orthorhombic MnSnO₃ (manganese metastannate) (No. 62) / ML-DFT-r2SCAN / estimated energy gap 1.09 eV
orthorhombic Tb₂Ni₂Al (No. 65) / ML-DFT-r2SCAN (remark: 4f levels left out) / estimated energy gap 0.00 eV
ZnAlSnSb3 (P2221) / ML-r²SCAN+rVV10 / estimated energy gap 0.38 eV
hexagonal Ba₂PdNiSb₂ (No. 187) / ML-r²SCAN+rVV10 / estimated energy gap 0.00 eV
orthorhombic Yb₂HfH₈ (No. 44) / ML-DFT-r2SCAN / estimated energy gap 0.00 eV
tetragonal Ga₂Ag₉Ge₂IO₉ (No. 99) / ML-DFT-r2SCAN / estimated energy gap 0.00 eV
monoclinic Ba₄Ti₂Si₂HgP₁₀ (No. 15) / ML-DFT-r2SCAN / estimated energy gap 0.71 eV
orthorhombic Sc₂AlN₃ (No. 62) / ML-DFT-r2SCAN / estimated energy gap 0.91 eV
Ti7Te12 (P3m1) / ML-DFT-r2SCAN / estimated energy gap 0.00 eV
monoclinic KMg₅InO₇ (No. 10) / ML-r²SCAN+rVV10 / estimated energy gap 3.77 eV
hexagonal La₁₀UZn₄N₅ (No. 193) / ML-r²SCAN+rVV10 / estimated energy gap 0.00 eV
orthorhombic Y₅SiGePdPt₂ (No. 26) / ML-DFT-r2SCAN / estimated energy gap 0.00 eV
triclinic NaTaTe₃O₁₂ (No. 1) / ML-DFT-r2SCAN / estimated energy gap 2.26 eV
Zr8ScTa3C8 (P-3m1) / ML-DFT-PBEsol / estimated energy gap 0.00 eV
monoclinic SnGe₅Si (No. 9) / ML-DFT-r2SCAN / estimated energy gap 0.46 eV
tetragonal Na₂O (sodium oxide) (No. 139) / ML-r²SCAN+rVV10 / estimated energy gap 2.49 eV